{"compound": "W3La on top of a-HfO2", "method": "ML-DFT (r2SCAN)", "remark": "a learned potential made the glass", "work of separation W_sep without relaxation [J/m²]": 2.69}
{"compound": "largely disordered Al3Cd on top of a-Al2O3", "method": "ML-DFT (r2SCAN)", "remark": "a learned potential made the glass", "work of separation W_sep without relaxation [J/m²]": 1.68}
{"compound": "Sr3Pd on top of a-Al2O3, with 7 O/nm² at the interface", "method": "ML-DFT (r2SCAN)", "remark": "a learned potential made the glass", "work of separation W_sep without relaxation [J/m²]": 2.40}
{"compound": "Tc on top of a-ZrO2, with 4.5 O/nm² at the interface", "method": "ML-DFT (r2SCAN)", "remark": "a learned potential made the glass", "work of separation W_sep without relaxation [J/m²]": 2.84}